Properties predicted by machine learning

Crystal, Symmetry, Functional, Result
Al12Ba5Ga8Se35, P1, ML-DFT-r2SCAN, hole mass 4.2 m_e
BrInSr3Te4, I4/mcm, ML-r2SCAN+rVV10, hole mass 0.78 m_e
AgGeRb3S5, Pna2_1, ML-r2SCAN+rVV10, hole mass 5.7 m_e
Al5Lu3O12, P6_3mc, ML-DFT-r2SCAN, hole mass 5.1 m_e
ZnScON, Pca21, "ML-HSE06 with spin-orbit coupling where it matters, averaged at 300 K, over all directions", mean hole mass in HSE06 1.42 mₑ
KLiO5Ti2, P2_1, ML-DFT-r2SCAN, hole mass 7.2 m_e
Ca30FeO32V, P1, ML-r2SCAN+U, hole mass 46 m_e
Li2Ga4Co2WO13, Pm, ML-DFT-r2SCAN, hole mass 6.9 m_e